Surrogate-model predictions

| formula | symmetry | case | functional | migration barrier [eV] |
|---|---|---|---|---|
| 3C-SiC | No. 216 | diffusion of Si-site N via Si vacancies, q = -1 | ML-estimated HSE06 hybrid DFT | 6.18 |